Surrogate-model predictions (not first-principles results):

[ML-r2SCAN+rVV10] film of Re(0001) on LaAlO₃(10−14) (remark: this method failed a lab check): W_sep = 1.5 J m-2
[ML-r2SCAN+rVV10] film of Rh(111) on YB-terminated YB₂(11−21) (remark: this method failed a lab check): W_sep = 4.3 J m-2
[ML-r2SCAN+rVV10] film of Ta(110) on YVO₄(100) (remark: this method failed a lab check): W_sep = 1.8 J m-2
[ML-r2SCAN+rVV10] film of Pd(001) on C54-structured TiSi₂(001) (remark: this method failed a lab check): W_sep = 4.8 J m-2
[ML-r2SCAN+rVV10] Tl(0001) on Nb2O5(111) (B-type pentoxide structure) (remark: this method failed a lab check): W_sep = 0.5 J m-2
[ML-r2SCAN+rVV10] In(101) on HfC(110) (rock salt structure) (remark: this method failed a lab check): W_sep = 2.8 J m-2
[ML-r2SCAN+rVV10] Tl(0001) on Ta2Si(101) (CuAl2 structure) (remark: this method failed a lab check): W_sep = 1.9 J m-2
[ML-r2SCAN+rVV10] film of Cd(0001) on CaCO₃(10−14) (remark: this method failed a lab check): W_sep = 0.4 J m-2
[ML-r2SCAN+rVV10] film of Os(0001) on LaOBr(001) (remark: this method failed a lab check): W_sep = 0.5 J m-2
[ML-r2SCAN+rVV10] film of Ru(0001) on HfSi₂(111) (remark: this method failed a lab check): W_sep = 4.3 J m-2
[ML-r2SCAN+rVV10] film of Cu(001) on YOF(0001) (remark: this method failed a lab check): W_sep = 0.5 J m-2
[ML-r2SCAN+rVV10] film of Cd(0001) on Ti₂N(110) (remark: this method failed a lab check): W_sep = 2.4 J m-2
[ML-r2SCAN+rVV10] film of Cu(001) on LiGaO₂(100) (remark: this method failed a lab check): W_sep = 1.7 J m-2
[ML-r2SCAN+rVV10] film of AgMg(110) on Ta-terminated Ta₂N(0001) (remark: this method failed a lab check): W_sep = 3.3 J m-2
[ML-r2SCAN+rVV10] film of Cd(0001) on MoO₂(010) (remark: this method failed a lab check): W_sep = 0.6 J m-2
[ML-r2SCAN+rVV10] film of CoAl(110) on B-terminated HfB₂(0001) (remark: this method failed a lab check): W_sep = 4.6 J m-2
[ML-r2SCAN+rVV10] film of Tl(0001) on GaN(11−20) (remark: this method failed a lab check): W_sep = 0.8 J m-2
[ML-r2SCAN+rVV10] film of Cu(001) on HfSi₂(101) (remark: this method failed a lab check): W_sep = 3.1 J m-2
[ML-r2SCAN+rVV10] Os(0001) on Sn-ended Zr2SnC(0001) (211 MAX structure) (remark: this method failed a lab check): W_sep = 3.5 J m-2
[ML-r2SCAN+rVV10] Os(0001) on BaO-ended BaZrO3(001) (cubic perovskite structure) (remark: this method failed a lab check): W_sep = 0.8 J m-2
[ML-r2SCAN+rVV10] film of Tl(0001) on Li₃PO₄(110) (remark: this method failed a lab check): W_sep = 0.3 J m-2
[ML-r2SCAN+rVV10] K(110) on YSi(111) (CrB structure) (remark: this method failed a lab check): W_sep = 0.7 J m-2
[ML-r2SCAN+rVV10] film of Pt₃Sn(111) on BaO(001) (remark: this method failed a lab check): W_sep = 1.1 J m-2
[ML-r2SCAN+rVV10] film of Os(0001) on AlN(11−20) (remark: this method failed a lab check): W_sep = 2.4 J m-2
[ML-r2SCAN+rVV10] film of Pd(001) on ScPO₄(100) (remark: this method failed a lab check): W_sep = 0.8 J m-2
[ML-r2SCAN+rVV10] Cr(110) on Y2SiO5(001) (X2 oxyorthosilicate structure) (remark: this method failed a lab check): W_sep = 1.4 J m-2
[ML-r2SCAN+rVV10] film of TiAl(101) on Al₂SiO₅(101) (remark: this method failed a lab check): W_sep = 1.2 J m-2
[ML-r2SCAN+rVV10] Zr(0001) on SiC(11−20) (4H structure) (remark: this method failed a lab check): W_sep = 4.1 J m-2
[ML-r2SCAN+rVV10] film of Ce(001) on V-terminated V₂AlC(0001) (remark: this method failed a lab check): W_sep = 3.3 J m-2
[ML-r2SCAN+rVV10] film of Fe(110) on polar orthorhombic hafnia-structured ZrO₂(100) (remark: this method failed a lab check): W_sep = 1.9 J m-2
[ML-r2SCAN+rVV10] RuAl(110) on TaN-ended TaN(11−21) (ε-TaN structure) (remark: this method failed a lab check): W_sep = 3.5 J m-2
[ML-r2SCAN+rVV10] Ca(111) on PbO(001) (litharge structure) (remark: this method failed a lab check): W_sep = 0.5 J m-2